Values estimated by a neural network for materials that may not exist (not simulated directly).

[ML-r2SCAN+rVV10] CuAlLu4SiTe10 (space group #216): bulk modulus K = 41 GPa
[ML-r²SCAN] RhPdMn2N2 (space group #47): bulk modulus K = 181 GPa
[ML-r2SCAN+rVV10] SrIr2As2 (space group I4/mmm): bulk modulus K = 97 GPa
[ML-r²SCAN] La11Te8S8 (space group C2): bulk modulus K = 54 GPa